{"compound": "melt-quenched amorphous Si-doped TeO2 (19 cation % Si)", "method": "ML-r²SCAN+rVV10", "remark": "a learned potential made the glass", "per-atom formation energy [eV/atom]": -1.42}
{"compound": "(10-14) GdO2Sr surface", "space_group": "R-3m", "method": "ML-r2SCAN meta-GGA", "workfunction [eV]": 2.87}
{"compound": "monolayer SnSe2 on CuZn(110)", "method": "ML-r²SCAN+rVV10 with HSE06 band edges", "remark": "this method failed a lab check", "Ec − EF at the interface [eV]": 0.28}
{"compound": "Zn6Re3OsPd2", "space_group": "R3m", "method": "ML-r2SCAN meta-GGA", "bulk elastic modulus [GPa]": 201}
{"compound": "TiNbMoMn", "space_group": "F-43m", "system": "(210) surface", "method": "ML-r²SCAN+rVV10", "E_surf [J/m^2]": 2.76}
{"compound": "amorphous Si85Sc15 oxynitride with 33% N", "method": "an ML model of a learned potential", "mass per unit volume [g/cm^3]": 2.72}
{"compound": "Ag2Au2Pt", "space_group": "P-1", "method": "ML-r2SCAN meta-GGA", "plasma energy ħω_p [eV]": 6.06}
{"compound": "CdCu2S3SiTe", "space_group": "Pmn21", "method": "ML-r2SCAN meta-GGA", "bulk elastic modulus [GPa]": 70}
{"compound": "melt-quenched amorphous zinc tin germanium oxide (Zn0.43Sn0.34Ge0.23O1.57)", "method": "ML-r²SCAN+rVV10", "remark": "a learned potential made the glass", "density (d) [g/cm^3]": 5.74}
{"compound": "GeO4W", "space_group": "Ama2", "method": "ML-r²SCANh", "high-frequency dielectric constant": 5.59}
{"compound": "H3K3O6SeTe2", "space_group": "Cc", "system": "Sc_i", "method": "ML-DD-RSH-CAM", "remark": "further charges may be stable", "trap level Et − Ev (0/-) [eV]": 4.03}
{"compound": "Al3Ba2GaZn4", "space_group": "P-4m2", "system": "aluminum diffusion via vacancies, path: the easiest", "method": "ML-r²SCAN on a learned potential's paths", "diffusion barrier [eV]": 1.26}
{"compound": "CeNa2S4Sr", "space_group": "P2/m", "method": "ML-r²SCAN+rVV10", "estimated E_gap [eV]": 1.21}
{"compound": "Pm-3m LaCd(100) on R-3c GaF3(0001)", "method": "ML-r²SCAN+rVV10", "remark": "this method failed a lab check", "work of separation W_sep [J/m^2]": 3.78}
{"compound": "TaS2 contact to 1L PtTe2", "method": "ML-r²SCAN+rVV10 with HSE06 band edges", "remark": "this method failed a lab check", "Ec − EF at the interface [eV]": 1.05}
{"compound": "F5SrY", "space_group": "C2/c", "system": "Mg_Sr", "method": "ML-HSE06 hybrid DFT", "remark": "further charges may be stable", "trap level Et − Ev (+/0) [eV]": 2.11}